Predictions of a model fitted to DFT for possibly hypothetical materials (not calculations).

Within ML-r2SCAN, non-crystalline Al–O–N (42.3 at.% Al, 46.2 at.% O and 11.5 at.% N) (remark: a learned potential made the glass) is found to have a formation energy of -2.68 eV atom⁻¹.
amorphous As88Al12 oxide was studied in ML-r2SCAN (remark: a learned potential made the glass), where its formation energy equals -1.95 eV atom⁻¹.